ML-HSE06+D3 gives HgLiNaSe2 [No. 12] a predicted band-gap energy of 1.43 eV.

ML-r²SCAN gives amorphous Co79P17Ta4 (remark: a learned potential made the glass) a formation energy of -0.09 eV atom⁻¹.